# A fitted model's guesses for known or invented materials (not simulated directly)

At the ML-r²SCAN level, a neutral O monovacancy in Sn$_2$CaO$_5$ (F-43m) (O-rich limit) shows a formation enthalpy of 3.77 eV.
At the ML-GGA-PBEsol level, CrCaSi (P4/mmm) shows an incompressibility of 61 GPa.
According to ML-r²SCAN, Np$_2$ScAlO$_8$ (P4/mmm) has a shear modulus G of 87 GPa.
At the ML-r²SCAN+rVV10 level, Sc$_6$GeSb$_5$ (C2/m) shows a free-carrier plasma frequency of 3.12 eV.